Values estimated by a neural network for real and hypothetical materials (not first-principles results)

Crystal	Symmetry	Functional	Interband part of Im ε(ω) at a photon energy of 1.25 eV
Ba2Mg3Bi3	P63/mcm	ML-r²SCAN	4.30